Estimates, from a fitted model

For each compound: ML-estimated θ_D [K]; ML-estimated room-temperature thermal conductivity [W/(m K)]; ML-estimated bulk modulus K [gigapascals]
intermetallic Re₀.₉₃Fe₀.₀₇ is 399 30 372
cesium tin sulfide (Cs₂Sn₂S₅) is 155 0.8 16.5
SiS₂O₈ is 510 4.3 41.5
intermetallic Rh₁₅Ir₂Zn₁₅ is 367 80 188
CaRhGe3 is 269 18 87
La2AlCo9 is 285 11 112
intermetallic GdYTi is 228 8 49.7
rhodium iridium telluride (Rh₀.₀₀₉₃Ir₀.₉₂₀₇Te₂) is 229 9 105